Surrogate-model predictions

compound; method; remark; interface separation energy [J/m2]
Bi2SiO5(100) grown on RbO(011); ML-predicted r2SCAN+rVV10; -; 0.36
Ta3AlC2(0001) grown on LaMg3(100); ML-predicted r2SCAN+rVV10; -; 2.53
Pm-3m ScPd3(111) on Pnma NdBO3(011); ML-predicted r2SCAN+rVV10; this method failed a lab check: work of separation; 1.55
Mo(110) grown on ScAuSn(110); ML-predicted r2SCAN+rVV10; this method failed a lab check: work of separation; 3.76